Estimates for ideal, clean interfaces

At the estimated r2SCAN+rVV10 level, Pd(001) on BeO(11−20) (wurtzite structure) (remark: this method failed a lab check: a work of adhesion's change between two substrates) shows a work of separation of 0.87 J/m².
At the estimated r2SCAN+rVV10 level, Sr (10-11) covered by Ta (111) shows a work of separation of 2.03 J/m².
At the estimated r2SCAN+rVV10 level, W2C (101) covered by HfSi2 (010) shows a work of separation of 4.89 J/m².
According to estimated r2SCAN+rVV10, GaAsO4 (0001) covered by Ni (111) (remark: this method failed a lab check: work of separation) has a work of separation of 1.74 J/m².
At the estimated r2SCAN+rVV10 level, RbI (110) covered by SbI3 (01-12) shows a work of separation of 0.23 J/m².
At the estimated r2SCAN+rVV10 level, P21/m ZrTe3(10-1) on P63/mmc Zn(0001) shows a work of separation of 0.66 J/m².
According to estimated r2SCAN+rVV10, P-3m1 Ni2In3(01-11) on I4/mmm Ca4Sb2O(001) (remark: this method failed a lab check: work of separation) has a work of separation of 0.97 J/m².
At the estimated r2SCAN+rVV10 level, In2O3 (100) covered by Na2HgO2 (001) shows a work of separation of 0.5 J/m².
According to estimated r2SCAN+rVV10, ZrGeO4 (001) covered by LiBr (100) has a work of separation of 0.39 J/m².
According to estimated r2SCAN+rVV10, P-3m1 Sb2Te(0001) on Fm-3m ScAs(100) has a work of separation of 0.59 J/m².
According to estimated r2SCAN+rVV10, Mo2C (010) covered by Cu (100) has a work of separation of 3.5 J/m².
At the estimated r2SCAN+rVV10 level, Ba2ZrS4 (001) covered by Nd2O2S (0001) shows a work of separation of 0.62 J/m².
At the estimated r2SCAN+rVV10 level, Ga(010) on MoO2(010) (tugarinovite structure) (remark: this method has passed no lab check, and failed one on pairs that react) shows a work of separation of 1.36 J/m².
At the estimated r2SCAN+rVV10 level, Fm-3m CrN(100) on R-3m CuRhO2(01-12) shows a work of separation of 2.76 J/m².
According to estimated r2SCAN+rVV10, Ni(001) on YSi(010) (CrB structure) (remark: this method has passed no lab check, and failed one on pairs that react) has a work of separation of 3.19 J/m².
According to estimated r2SCAN+rVV10, B (01-12) covered by Ca2Sn (100) has a work of separation of 2.32 J/m².
According to estimated r2SCAN+rVV10, BaBr2 (001) covered by BiNbO4 (010) has a work of separation of 0.34 J/m².
At the estimated r2SCAN+rVV10 level, NiSb (10-11) covered by Nb (110) shows a work of separation of 3.31 J/m².
According to estimated r2SCAN+rVV10, TmMg (110) covered by Mo2B (001) has a work of separation of 3.52 J/m².
According to estimated r2SCAN+rVV10, hexagonal ZnS (10-10) covered by TiSi (001) (remark: this method failed a lab check: work of separation) has a work of separation of 1.3 J/m².
According to estimated r2SCAN+rVV10, Pm-3m SrTiO3(110) on Pnma GdScO3(100) has a work of separation of 2.97 J/m².
At the estimated r2SCAN+rVV10 level, AlP (111)A covered by BaF2 (111) shows a work of separation of 1.07 J/m².
According to estimated r2SCAN+rVV10, NiO (100) covered by PbS (100) has a work of separation of 0.78 J/m².
According to estimated r2SCAN+rVV10, BaO (100) covered by HfB2 (11-20) (remark: this method failed a lab check: work of separation) has a work of separation of 1.74 J/m².